# Machine-learning estimates for possibly hypothetical materials

We ran ML-r²SCAN on TiMn₃Pt₄ (space group P422) and found that its intraband plasma frequency is 2.74 eV. We ran ML-r2SCAN+rVV10 on Sr₆Bi₂AsTe₃ (space group C2/m) and found that its intraband plasma frequency is 1.72 eV.